Rough figures, taken from calculations and perturbed at random

α-Al2O3, one O atom in an interstitial position and substitutional Si on the Al site side by side / approximate HSE06 / charge transition level (-1/-3) below the conduction band minimum: 0.19 eV
4H-SiC, phosphorus on the silicon site beside nitrogen at a carbon site / approximate HSE06 / energy of the +2/0 transition below the conduction band bottom: 1.21 eV
monoclinic HfO2 [P21/c], complex of a Mg_Hf substitution and a Cu atom at an interstitial site / approximate HSE06 / ε(+1/0) measured down from the conduction band edge: 4.58 eV
β-Ga2O3, complex of sulfur at an oxygen site and an extra, interstitial lithium atom / approximate HSE06 (remark: S_O–Li_i(+5) may not be converged) / transition level below conduction band (+5/+3): 4.19 eV